Estimates from a network trained on simulations for real and hypothetical materials.

Crystal  Theory  Remark  Threshold voltage shift ΔVth [V]
amorphous SiO2/HfO2 stack with a layer of indium oxide  ML-r²SCAN  a learned potential made the glass; this method failed a lab check; the HfO2 is largely crystalline  -0.168
amorphous SiO2/HfO2 gate stack with 10.9×10¹⁴ cations/cm² in its 50% Mg–50% Zr oxide dipole layer  ML-r²SCAN  a learned potential made the glass; this method failed a lab check; the HfO2 is largely crystalline  -0.186